Surrogate-model predictions

P4/mbm Ta3B2(110) on I41/a SrAu2O4(110) | ML-predicted r2SCAN+rVV10 (remark: this method failed a lab check: work of separation) | W_sep 5.75 J m⁻²
P63/m Ti3Se4(10-10) on Fm-3m ZrO2(110) | ML-predicted r2SCAN+rVV10 (remark: this method failed a lab check: work of separation) | W_sep 1.78 J m⁻²